{"formula": "Ni5MnF12", "sg": "C2/m", "xc": "ML-PBEsol+U", "ε∞": 2.59}